{"compound": "OsWNb₂ (110)", "space_group": "Fm3̄m", "method": "an ML model of the study of adsorption in HSE06 (starting from r2SCAN+rVV10's structures)", "HSE06 adsorption energy of CO [eV]": -2.5}
{"compound": "Al₄SiO₄", "space_group": "Pnma", "method": "ML-r²SCAN", "isotopically pure average lattice thermal conductivity at room temperature (r2SCAN, BTE) [W/m-K]": 18}
{"compound": "WC on ZnO(0001)", "method": "ML-r²SCAN", "interface energy [J m⁻²]": -0.1}
{"compound": "YCuS₂(100)/TiPtGe(110), coincidence cell 2", "method": "ML-r2SCAN+rVV10 with HSE06 band edges", "valence band offset of YCuS₂ with respect to TiPtGe [eV]": -1.2}
{"compound": "Cu₄Ni₃Ge₄Pt₄Rh", "space_group": "F4̄3m", "method": "ML-r²SCAN", "compression modulus [GPa]": 195}
{"compound": "Li2SrHfF8", "space_group": "I-4", "method": "ML-HSE06", "estimated band gap [eV]": 9.6}
{"compound": "junction between Cd₀.₄₃₇₅Zn₀.₅₆₂₅Se and InAs on InP(110)", "method": "ML-HSE06 with spin–orbit coupling", "remark": "this method failed a lab check", "conduction band offset of InAs with respect to Zn₀.₅₆₂₅Cd₀.₄₃₇₅Se [eV]": -0.4}
{"compound": "Ga3S4", "space_group": "P21/c", "system": "(12-1) surface", "method": "ML-r2SCAN+rVV10", "surface energy γ [J m⁻²]": 0.4}
{"compound": "P8N", "space_group": "I4/mmm", "system": "(310) surface", "method": "an ML model of the study of adsorption in HSE06+D4 (starting from r2SCAN's structures)", "HSE06-D4 adsorption energy of OH [eV]": -0.4}
{"compound": "LaPtAl6", "space_group": "P4/mmm", "method": "ML-r²SCAN", "estimated band gap [eV]": 0.0}
{"compound": "Y2AlVCrO8", "space_group": "P-1", "method": "ML-r2SCAN+U", "estimated band gap [eV]": 1.2}
{"compound": "Ba2Bi2Se5", "space_group": "Ima2", "method": "ML-r2SCAN+rVV10", "average electron effective mass [mₑ]": 0.27}